{"compound": "Zr2TaPbF15 (zirconium tantalum lead fluoride)", "space_group": "Pmm2", "method": "ML-HSE06 hybrid DFT", "electronic permittivity": 2.41}
{"compound": "Y2SiO5(−111)/Ca(111) interface", "method": "ML-r2SCAN+rVV10", "remark": "this method failed a lab check", "work of separation [J/m²]": 1.15}